Please note that all values here are machine-learned estimates of the indicated method's results, not actual calculations or measurements. Some random noise has been added.

What does estimated r2SCAN give for the dopant segregation energy (positive if the dopant prefers the semiconductor interior to every interface site) of Nb2Se (relaxed from COD 2106860) on Si(001) with the Cr_i defect at the interface (remark: an idealized interface)? about -1.7 eV.
The predicted bulk-to-interface segregation energy for the Mo_i defect at the interface that Ge(001) forms with Yb3Si5 (AlB2 type with ordered vacancies) (remark: an idealized interface), using estimated r2SCAN, is -1.9 eV.
The short answer is that the estimated r2SCAN interfacial segregation energy (energy at the preferred interface site, taking the semiconductor interior as zero) for the K (bcc)/Si(111) heterointerface hosting the Cu_i defect (remark: an idealized interface) is -1.38 eV.
According to estimated HSE06, the pair dissociation energy (energy needed to split the neutral pair into isolated neutral defects) for Sr substituting for In and an extra W atom between lattice sites on neighbouring sites in InGaAs2 (P-4m2) equals about 1.5 eV.
In the estimated r2SCAN description of an overlayer of Sb(0001) on wurtzite-type AlN(11-20) with 5.6e14 atoms/cm² of S at the buried interface (remark: not checked against measurements), the separation energy per unit area (after relaxation, impurity kept on the side that minimizes the energy) is about 0.0 J/m2.
Next is one Ag atom in an interstitial position sitting between the Pd2Ge (Fe2P type) film and the SiGe(001) surface (remark: an idealized interface), where estimated r2SCAN puts the segregation energy (dopant energy at the best interface site minus that inside the semiconductor) at -1.9 eV.
As for a single Nb interstitial in the first coordination shell of a single O interstitial in hafnon, HfSiO4, the pair dissociation energy (energy needed to split the neutral pair into isolated neutral defects) with estimated HSE06 comes out at 5.7 eV.
Turning to the Pt-on-B substitution as a nearest neighbour of the Zr-on-B substitution in bulk hexagonal BN, the estimated HSE06 pairing energy (isolated neutral defects minus neutral pair, positive if bound) amounts to 1.1 eV.
